Approximate values: calculated results with some random noise added.

Note that the approximate r2SCAN meta-GGA bulk-to-interface segregation energy ΔE_seg (GaN bulk reference) for P replacing N at the interface between In0.25Ga0.75N and the GaN(0001) substrate (0.71×10¹⁴ atoms/cm²) is about -0.49 eV.
Turning to the GaP/Si(001) interface, the approximate r2SCAN meta-GGA valence-band offset (GaP minus Si) amounts to -0.7 eV.
At the approximate r2SCAN with hybrid band edges level, the conduction-band offset (Ga0.8Nb0.2O1.7 minus MoS2) for the amorphous Ga0.8Nb0.2O1.7/monolayer MoS2 interface (remark: a learned potential made the glass; this method failed its lab check) is 0.67 eV.
The complex binding energy ((Ga_{Hf}–La_{Zr})^{2-} from Ga_{Hf}^{-} + La_{Zr}^{-}, energy released on pairing) that approximate HSE06 hybrid DFT assigns to a complex of a lanthanum-on-zirconium substitution and a gallium-on-hafnium substitution in ordered Hf0.5Zr0.5O2 (Pc, ordered mixed crystal) is -0.1 eV.
For a complex of a zinc-on-gallium substitution and a calcium-on-gallium substitution in beta-gallium oxide (C2/m), approximate PBE0 gives the E(0/−) - E_VBM as about 1.02 eV.
Density functional theory with approximate r2SCAN meta-GGA puts the complex binding energy ((V_{O}–H_{i})^{3+} from V_{O}^{2+} + H_{i}^{+}, energy released on pairing) for a complex of a hydrogen interstitial and the oxygen vacancy in rutile germanium dioxide (P4_2/mnm) at -0.42 eV.
